Machine-learning estimates, not calculations

compound  theory  remark  result
Ta2Si(112)/TaO2(100)  estimated r2SCAN+rVV10  -  work of separation per unit area 3.07 J/m2
NaTmS2(10-14)/AgGaS2(110)  estimated r2SCAN+rVV10  -  work of separation per unit area 0.67 J/m2
ZrAl3(001)/ZnAs2(100)  estimated r2SCAN+rVV10  this method failed a lab check: work of separation  work of separation per unit area 1.32 J/m2
PaIr3(100)/NaHoS2(10-14)  estimated r2SCAN+rVV10  this method failed a lab check: work of separation  work of separation per unit area 1.84 J/m2
Ag3Sn(001)/In(110)  estimated r2SCAN+rVV10  -  work of separation per unit area 1.21 J/m2
P63/mmc Mg(10-11) on P4/mmm MnIr(110)  estimated r2SCAN+rVV10  -  work of separation per unit area 3.06 J/m2
Ga(100)/TaN(10-11) [P-6m2]  estimated r2SCAN+rVV10  -  work of separation per unit area 3.21 J/m2
Bi2Ir2O7(100)/Po(100)  estimated r2SCAN+rVV10  -  work of separation per unit area 0.74 J/m2
RuB2(001)/Sb2Te3(0001)  estimated r2SCAN+rVV10  this method failed a lab check: work of separation  work of separation per unit area 1.37 J/m2
Ga2Te5(100)/TlSbTe2(0001)  estimated r2SCAN+rVV10  -  work of separation per unit area 0.34 J/m2
Rh2S3(100)/InN(11-20)  estimated r2SCAN+rVV10  -  work of separation per unit area 1.8 J/m2
Zr2InN(0001)/RbNdSe2(10-14)  estimated r2SCAN+rVV10  this method failed a lab check: work of separation  work of separation per unit area 1.41 J/m2
LaSn3(110)/KHoS2(10-14)  estimated r2SCAN+rVV10  this method failed a lab check: work of separation  work of separation per unit area 0.82 J/m2
ThP(100)/NiSb(10-11)  estimated r2SCAN+rVV10  -  work of separation per unit area 2.21 J/m2
RbSmSe2(0001)/FeGa3(111)  estimated r2SCAN+rVV10  -  work of separation per unit area 0.46 J/m2
Al(111) deposited on YAlO3(010) (orthorhombic perovskite structure)  estimated r2SCAN+rVV10  this method failed a lab check: a work of adhesion's change between two substrates  interface separation energy 1.98 J/m2
ZrPtGe(100)/CoAsS(100)  estimated r2SCAN+rVV10  this method failed a lab check: work of separation  work of separation per unit area 3.11 J/m2
K2Se3(110)/cubic ZnS(111)B  estimated r2SCAN+rVV10  -  work of separation per unit area 0.76 J/m2
Pm-3m YbHg(110) on Pm-3m SrHg(100)  estimated r2SCAN+rVV10  -  work of separation per unit area 1.58 J/m2
ScSe(100)/K2SO4(001)  estimated r2SCAN+rVV10  this method failed a lab check: work of separation  work of separation per unit area 0.33 J/m2
YInO3(10-10)/BaZnOS(010)  estimated r2SCAN+rVV10  -  work of separation per unit area 0.71 J/m2
Ti3SiC2(0001)/LaMg3(110)  estimated r2SCAN+rVV10  -  work of separation per unit area 2.79 J/m2
Au(100)/Y3Ge4(001)  estimated r2SCAN+rVV10  -  work of separation per unit area 2.44 J/m2
4H SiC(10-10) on Pmn21 Cu2ZnSiS4(110)  estimated r2SCAN+rVV10  -  work of separation per unit area 1.71 J/m2
R-3m PtCoO2(0001) on Pm-3m Fe4N(110)  estimated r2SCAN+rVV10  -  work of separation per unit area 5.84 J/m2
TaN(10-11) [P-6m2]/ZrRh3(100)  estimated r2SCAN+rVV10  -  work of separation per unit area 4.89 J/m2
Ni2B(110)/Pt(100)  estimated r2SCAN+rVV10  -  work of separation per unit area 4.35 J/m2
Co2B(101)/NiSi2(111)  estimated r2SCAN+rVV10  -  work of separation per unit area 4.04 J/m2
cubic TaN(100)/Mo(111)  estimated r2SCAN+rVV10  -  work of separation per unit area 3.51 J/m2
CaF2(111)/K2PdCl6(111)  estimated r2SCAN+rVV10  -  work of separation per unit area 0.38 J/m2
Zr5Si3(0001)/Co2AlSi2(0001)  estimated r2SCAN+rVV10  -  work of separation per unit area 3.48 J/m2
Co2MnSn(110)/MnO2(100)  estimated r2SCAN+rVV10  this method failed a lab check: work of separation  work of separation per unit area 1.97 J/m2